Learned estimates of DFT results for possibly hypothetical materials (not simulated directly):

With ML-r²SCAN, we obtain for a (111)-oriented monoclinic KH2Cl3 surface (C2/c, #15) an ionisation energy of 7.40 eV.